Machine-learning estimates, not calculations

Crystal  Symmetry  System  Functional  Remark  Result
zinc-blende gallium arsenide  F$\bar{4}$3m  Fe replacing Ga adjacent to interstitial Li ($\mathrm{Fe_{Ga}}$–$\mathrm{Li_{i}}$)  ML-HSE06 hybrid DFT  -  binding energy E$_{b}$ for neutral defects (positive = bound) 1.34 eV
monoclinic hafnium oxide  -  Si interstitial migration, +2 charge state  surrogate r2SCAN meta-GGA  -  migration barrier 2.72 eV
3C-silicon carbide  -  Zr interstitial migration, +1 charge state  ML-HSE06 hybrid DFT  -  migration barrier 1.89 eV
beta-gallium oxide  C2/m  As replacing Ga adjacent to Ti replacing Ga (AsGa–TiGa)  ML-predicted HSE06 hybrid DFT  -  binding energy E$_{b}$ for neutral defects (positive = bound) 0.05 eV
cubic Y2O3  Ia-3  C on O's site next to interstitial O  estimated HSE06 hybrid DFT  -  binding energy E$_{b}$ for $\mathrm{C_{O}}^{+1}$ + $\mathrm{O_{i}}^{-2}$ ⇌ ($\mathrm{C_{O}}$–$\mathrm{O_{i}}$)$^{-1}$ (positive = bound) 2.04 eV
α-quartz silica  P3$_{2}$21  B replacing Si adjacent to Nb replacing Si (BSi–NbSi)  estimated HSE06 hybrid DFT  shallow levels aren't counted  charge-state transition level (−1/−2) referenced to the VBM 7.07 eV
diamond cubic silicon  -  interstitial Cr adjacent to interstitial Ni ($\mathrm{Cr_{i}}$–$\mathrm{Ni_{i}}$)  surrogate HSE06 hybrid DFT  -  binding energy E$_{b}$ for E$_{F}$ at the VBM (positive = bound) 0.22 eV
bixbyite scandium oxide  -  Ba–vacancy pair moving on the Sc sublattice, -4 charge state  ML-HSE06 hybrid DFT  -  migration barrier 2.67 eV
monoclinic ZrO2  P21/c  Sr on Zr's site next to a vacancy of Zr  ML-HSE06 hybrid DFT  shallow levels aren't counted  charge-state transition level (−4/−6) referenced to the VBM 2.79 eV
α-alumina  -  Sr replacing Al adjacent to Zn replacing Al (SrAl–ZnAl)  ML-HSE06 hybrid DFT  -  binding energy E$_{b}$ for neutral defects (positive = bound) 0.77 eV
InGaZnO$_{4}$ (IGZO)  P2/m  Al replacing Ga adjacent to a Ga antisite on the O site (AlGa–GaO), alloy with ordered site occupancy  estimated HSE06 hybrid DFT  -  binding energy E$_{b}$ for neutral defects (positive = bound) 0.07 eV
wurtzite aluminum nitride  -  Be replacing Al adjacent to Fe replacing Al (BeAl–FeAl)  surrogate HSE06 hybrid DFT  shallow levels aren't counted  charge-state transition level (0/−1) under the CBM 4.41 eV
wurtzite GaN  P63mc  Na on Ga's site next to a vacancy of N  ML-estimated HSE06 hybrid DFT  -  binding energy E$_{b}$ for neutral defects (positive = bound) 4.78 eV
HfZrO$_{4}$ (HZO)  Pc  Re replacing Hf adjacent to Ta replacing Hf (ReHf–TaHf), alloy with ordered site occupancy  ML-HSE06 hybrid DFT  shallow levels aren't counted  charge-state transition level (+4/+3) under the CBM 3.26 eV
GaP  F-43m  Co migration by the interstitial mechanism, zinc-blende, charge +3  ML-r2SCAN meta-GGA  -  migration barrier 1.29 eV